According to ML-r2SCAN+rVV10, C$_{13}$H$_{18}$N$_{4}$O$_{3}$ (C2/c) has a predicted E$_{gap}$ of 3.28 eV.

According to ML-r2SCAN, MnNbAlGeO$_{6}$ (P2/m) has a predicted E$_{gap}$ of 1.45 eV.

According to ML-r2SCAN+rVV10, C$_{10}$H$_{20}$O$_{2}$Si (P$\bar{1}$) has a predicted E$_{gap}$ of 4.74 eV.

At the ML-r2SCAN level, MgHfRhPt (F$\bar{4}$3m) shows a predicted E$_{gap}$ of 0.00 eV.

At the ML-r2SCAN level, Y4InN5 (C2/m) shows a predicted E$_{gap}$ of 1.23 eV.

At the ML-r2SCAN level, Sr$_{2}$CoNiSn$_{2}$Ru$_{2}$Au$_{2}$ (C2/m) shows a predicted E$_{gap}$ of 0.00 eV.

At the ML-r2SCAN+rVV10 level, NaPb$_{3}$Se$_{4}$ (Cmmm) shows a predicted E$_{gap}$ of 0.00 eV.

At the ML-r2SCAN+U level, Ce2Ta2O7Cl2 (C2/m) shows a predicted E$_{gap}$ of 1.26 eV.